Estimates, from a fitted model

# ML-estimated formation energy [eV/atom]; ML-estimated thermal conductivity [W/mK]; ML-estimated melting point [K]; ML-estimated modulus of compression [GPa]; ML-estimated Debye temperature [kelvins]
IrI3: -0.22 2.01 829 22.8 127
AgBi$_{1.96}$Y$_{0.04}$Te$_{3}$F: -0.61 0.483 881 38.9 151
CsPrF4: -3.94 1.64 1222 46.6 247
I4$_{1}$/a ReH$_{4}$PO$_{4}$: -1.30 2.21 591 23.4 280
ScPb$_{3}$: -0.33 22.3 947 52 126
BiClSe: -0.67 0.98 804 30.0 149
CsBi: -0.49 0.69 841 13.3 98.6
Al$_{2}$VGa: -0.28 9.7 1495 118 584
Rh$_{2}$Ag$_{5}$: 0.13 73 1304 138 261
Ba$_{0.49}$Cr$_{1.47}$Te$_{3}$: -0.68 1.00 1313 42.8 188
Rb3InSe3: -1.24 0.71 1003 17.3 143
Al$_{13}$Tm: -0.15 48.7 1026 78 432
Tl$_{4}$Cr$_{2}$Bi$_{2}$O$_{11}$: -1.36 1.45 1288 84 251